Surrogate-model predictions

{"formula": "alpha-quartz SiO2", "sg": "P3221", "case": "N on O's site next to Te on O's site", "xc": "ML-DFT-HSE06", "binding energy of the complex for neutral defects (> 0 is attractive) [eV]": 0.73}
{"formula": "β-Si3N4", "sg": "P63/m", "case": "(Ge_Si + Zr_Si) complex", "xc": "ML-DFT-HSE06", "binding energy of the complex for (Ge_Si–Zr_Si)²⁻ formed from Ge_Si²⁻ + Zr_Si⁰ (> 0 is attractive) [eV]": 0.65}
{"formula": "rutile GeO2", "case": "(S_O + Ta_Ge) complex", "xc": "ML-predicted DFT-HSE06", "binding energy of the complex for neutral defects (> 0 is attractive) [eV]": -0.22}
{"formula": "monoclinic ZrO2", "sg": "P21/c", "case": "(N_O + Fe_i) complex", "xc": "ML-estimated DFT-HSE06", "binding energy of the complex for (N_O–Fe_i)⁻ formed from N_O⁻ + Fe_i⁰ (> 0 is attractive) [eV]": 0.22}
{"formula": "zinc-blende ZnSe", "sg": "F-43m", "case": "Si on Zn's site next to interstitial H", "xc": "ML-estimated DFT-HSE06", "binding energy of the complex for (Si_Zn–H_i)³⁺ formed from Si_Zn²⁺ + H_i⁺ (> 0 is attractive) [eV]": -0.62}
{"formula": "4H-SiC", "sg": "P63mc", "case": "(Si_C + Ni_i) complex", "xc": "ML-predicted DFT-HSE06", "binding energy of the complex for (Si_C–Ni_i)²⁺ formed from Si_C⁺ + Ni_i⁺ (> 0 is attractive) [eV]": 1.1}
{"formula": "CuAu-I ordered InGaAs2", "case": "(Cl_As + Te_As) complex, alloy in an ordered configuration", "xc": "ML-estimated DFT-HSE06", "binding energy of the complex for (Cl_As–Te_As)⁺ formed from Cl_As⁰ + Te_As⁺ (> 0 is attractive) [eV]": 0.2}
{"formula": "sinoite (Si2N2O)", "case": "(Hf_Si + S_O) complex", "xc": "estimated DFT-HSE06", "binding energy of the complex for (Hf_Si–S_O)⁺ formed from Hf_Si⁰ + S_O⁺ (> 0 is attractive) [eV]": 0.65}
{"formula": "α-Al2O3", "sg": "R-3c", "case": "Sc on Al's site next to Sc on Al's site", "xc": "ML-DFT-HSE06", "binding energy of the complex for (Sc_Al–Sc_Al)⁺ formed from Sc_Al⁰ + Sc_Al⁺ (> 0 is attractive) [eV]": 0.27}
{"formula": "wurtzite AlN", "sg": "P63mc", "case": "Zr on Al's site next to interstitial C", "xc": "estimated DFT-HSE06", "binding energy of the complex for (Zr_Al–C_i)⁵⁺ formed from Zr_Al⁺ + C_i⁴⁺ (> 0 is attractive) [eV]": -1.99}
{"formula": "wurtzite ZnO", "case": "(Na_Zn + Be_i) complex", "xc": "ML-estimated DFT-HSE06", "binding energy of the complex for (Na_Zn–Be_i)⁺ formed from Na_Zn⁻ + Be_i²⁺ (> 0 is attractive) [eV]": 1.58}
{"formula": "HfZrO4", "sg": "Pc", "case": "(Li_Zr + Ti_Hf) complex, alloy in an ordered configuration", "xc": "ML-predicted DFT-HSE06", "binding energy of the complex for (Li_Zr–Ti_Hf)³⁻ formed from Li_Zr³⁻ + Ti_Hf⁰ (> 0 is attractive) [eV]": 0.33}
{"formula": "diamond cubic Si", "case": "(v_Si + N_i) complex", "xc": "estimated DFT-HSE06", "binding energy of the complex for Fermi level in the middle of the gap (> 0 is attractive) [eV]": 2.83}
{"formula": "diamond (C)", "case": "(H_i + N_i) complex", "xc": "ML-estimated DFT-HSE06", "binding energy of the complex for (H_i–N_i)⁰ formed from H_i⁰ + N_i⁰ (> 0 is attractive) [eV]": 3.65}
{"formula": "rhombohedral perovskite LaAlO3", "case": "(Fe_Al + P_Al) complex", "xc": "ML-DFT-HSE06", "binding energy of the complex for Fermi level at the conduction band minimum (> 0 is attractive) [eV]": 0.16}
{"formula": "InGaZnO4", "sg": "P2/m", "case": "(Mg_Ga + Na_Ga) complex, alloy in an ordered configuration", "xc": "ML-predicted DFT-HSE06", "binding energy of the complex for Fermi level at the conduction band minimum (> 0 is attractive) [eV]": -0.83}
{"formula": "cubic Sc2O3", "sg": "Ia-3", "case": "(Mg_Sc + v_Sc) complex", "xc": "surrogate DFT-HSE06", "binding energy of the complex for neutral defects (> 0 is attractive) [eV]": 1.06}
{"formula": "HfO2", "sg": "Pca21", "case": "(v_O + Be_i) complex", "xc": "ML-predicted DFT-HSE06", "binding energy of the complex for (v_O–Be_i)⁰ formed from v_O⁰ + Be_i⁰ (> 0 is attractive) [eV]": 0.92}
{"formula": "tetragonal SrTiO3", "sg": "I4/mcm", "case": "C on O's site next to Ca on Sr's site", "xc": "ML-predicted DFT-HSE06", "binding energy of the complex for (C_O–Ca_Sr)⁻ formed from C_O⁻ + Ca_Sr⁰ (> 0 is attractive) [eV]": -0.08}
{"formula": "fluorite CeO2", "case": "(Mg_Ce + Mo_Ce) complex", "xc": "ML-DFT-HSE06", "binding energy of the complex for (Mg_Ce–Mo_Ce)⁻ formed from Mg_Ce²⁻ + Mo_Ce⁺ (> 0 is attractive) [eV]": 0.59}
{"formula": "A-type La2O3", "case": "(Nb_La + Si_La) complex", "xc": "estimated DFT-HSE06", "binding energy of the complex for Fermi level in the middle of the gap (> 0 is attractive) [eV]": 0.45}
{"formula": "ZB InP", "case": "(Be_In + Zr_In) complex", "xc": "ML-predicted DFT-HSE06", "binding energy of the complex for (Be_In–Zr_In)⁰ formed from Be_In⁻ + Zr_In⁺ (> 0 is attractive) [eV]": 0.28}
{"formula": "zinc-blende GaAs", "sg": "F-43m", "case": "(Ta_Ga + H_i) complex", "xc": "estimated DFT-HSE06", "binding energy of the complex for Fermi level at the conduction band minimum (> 0 is attractive) [eV]": 0.59}
{"formula": "zinc-blende SiGe", "case": "(Mg_Si + Sc_Ge) complex, alloy in an ordered configuration", "xc": "ML-predicted DFT-HSE06", "binding energy of the complex for (Mg_Si–Sc_Ge)²⁻ formed from Mg_Si⁻ + Sc_Ge⁻ (> 0 is attractive) [eV]": -0.11}